A fitted model's guesses for known or invented materials (not simulated directly).

With ML-r2SCAN meta-GGA, we obtain for Sr5Mn4Pt [P4/mmm] a stiffness matrix element C66 of 18 GPa.
Calculations on BaTa5Ni3 [C2/m] with ML-r2SCAN meta-GGA yield a stiffness matrix element C66 of 46 GPa.
With ML-r2SCAN meta-GGA, we obtain for Ni4Te3Al [P4/mmm] a stiffness matrix element C66 of 39 GPa.
Calculations on Li8Ce7Ti14Nb7Ge17 [P4/mmm] with ML-r2SCAN meta-GGA yield a stiffness matrix element C66 of 75 GPa.
Calculations on ordered ZrPtAl0.5Ga0.5 [I-42d] with ML-r2SCAN meta-GGA yield a stiffness matrix element C66 of 71 GPa.
Calculations on RuNiSn4 [I4/mcm] with ML-r2SCAN meta-GGA yield a stiffness matrix element C66 of 59 GPa.
With ML-r²SCAN+U, we obtain for Sr2VOF6 [Cc] a stiffness matrix element C66 of 33 GPa.
With ML-r2SCAN meta-GGA, we obtain for NbLaPd2 [Amm2] a stiffness matrix element C66 of 32 GPa.